{"formula": "strontia", "sg": "No. 225", "case": "O vacancy", "xc": "ML-r2SCAN with HSE06 band edges", "remark": "further charges may be stable", "transition level above valence band (+1/0) [eV]": 3.90}
{"formula": "NaTlSO4", "sg": "No. 159", "case": "native O interstitial", "xc": "ML-DD-RSH-CAM", "remark": "further charges may be stable", "transition level above valence band (+1/0) [eV]": 2.18}
{"formula": "Rb2Pd3Se4", "sg": "No. 70", "case": "Li interstitial", "xc": "ML-DFT-HSE06", "remark": "further charges may be stable", "transition level above valence band (+1/0) [eV]": 1.52}
{"formula": "Cs2Li3AlO4", "sg": "No. 72", "case": "O vacancy", "xc": "ML-r2SCAN with HSE06 band edges", "remark": "further charges may be stable", "transition level above valence band (+1/0) [eV]": 3.30}